Machine-learning estimates, not calculations

When cubic GdSb(100)/cubic Mg2Si(110) is calculated with estimated r2SCAN+rVV10 (remark: this method failed a lab check: work of separation), the work of separation W_sep is 1.23 J m⁻².
When tetragonal CuGaSe2(110)/orthorhombic Bi2S3(100) is calculated with estimated r2SCAN+rVV10, the work of separation W_sep is 0.39 J m⁻².
When Pb(111) on TiO2(101) (anatase structure) is calculated with estimated r2SCAN+rVV10 (remark: this method failed a lab check: a work of adhesion's change between two substrates), the work of separation W_sep is 0.43 J m⁻².
We ran estimated r2SCAN+rVV10 on Cmcm NbB(001) on I41/amd Sn(100) and found that its work of separation W_sep is 2.67 J m⁻².
When Cmcm NbB(111) on P6/mmm YCu5(10-10) is calculated with estimated r2SCAN+rVV10, the work of separation W_sep is 3.22 J m⁻².
We ran estimated r2SCAN+rVV10 on cubic PtIn2(110)/orthorhombic YAlO3(100) (remark: this method failed a lab check: work of separation) and found that its work of separation W_sep is 0.94 J m⁻².
When orthorhombic Sr2Ge(001)/hexagonal MgTe(11-20) is calculated with estimated r2SCAN+rVV10, the work of separation W_sep is 0.75 J m⁻².
We ran estimated r2SCAN+rVV10 on hexagonal NbB2(0001)/monoclinic YTaO4(001) (remark: this method failed a lab check: work of separation) and found that its work of separation W_sep is 2.36 J m⁻².
We ran estimated r2SCAN+rVV10 on hexagonal Be(0001)/orthorhombic V2MoO8(010) (remark: this method failed a lab check: work of separation) and found that its work of separation W_sep is 2.64 J m⁻².
When monoclinic NbAs2(20-1)/tetragonal YB4(001) is calculated with estimated r2SCAN+rVV10, the work of separation W_sep is 2.42 J m⁻².
We ran estimated r2SCAN+rVV10 on cubic LuPd(100)/cubic ZrRh3(110) and found that its work of separation W_sep is 4.72 J m⁻².
When Im-3m Mo(110) on Fm-3m BaS(100) is calculated with estimated r2SCAN+rVV10 (remark: this method failed a lab check: work of separation), the work of separation W_sep is 1.2 J m⁻².